ML-DFT-r2SCAN gives amorphous Fe66Co24Ta10 (remark: a learned potential made the glass) a mass density (ρ) of 9.31 g/cm³.
ML-DFT-r2SCAN gives Cu₁₀Fe₈₁Zr₉ amorphous alloy (remark: a learned potential made the glass) a mass density (ρ) of 7.64 g/cm³.
ML-r2SCAN+rVV10 gives a-Ga₀.₄₈Pb₀.₃₃Te₀.₁₉O₁.₄₃ (remark: a learned potential made the glass) a mass density (ρ) of 6.36 g/cm³.
ML-r2SCAN+rVV10 predicts that a-In₀.₅₄Al₀.₄₆O₁.₅ (remark: a learned potential made the glass) has a mass density (ρ) of 5.34 g/cm³.